Surrogate-model predictions

| Crystal | Case | Theory | Hopping barrier for long-range diffusion [eV] |
|---|---|---|---|
| SiC | Re_C–V_C complex with charge -1, 3C | ML-HSE06 | 4.74 |